crystal & symmetry & theory & remark & result \\
\hline
monolayer ZrS$_{2}$ supported on TiS$_{2}$ & - & ML-r²SCAN+rVV10 & - & unrelaxed W$_{sep}$ 0.25 J/m^2 \\
Na$_{3}$LaAs$_{2}$(0001) & P-3m1 & ML-r2SCAN & - & surface energy σ 0.39 J/m^2 \\
interface between amorphous HfO$_{1.22}$N$_{0.52}$ and SiGe & - & ML-r²SCAN with hybrid band edges & a learned potential made the glass; this method failed a lab check & conduction-band offset ΔE$_{c}$ (Hf$_{1}$O$_{1.22}$N$_{0.52}$ minus SiGe) 1.41 eV \\
ordered Ca$_{0.8}$Sr$_{0.2}$O & I4/m & ML-HSE06 & - & electronic dielectric constant 3.36 \\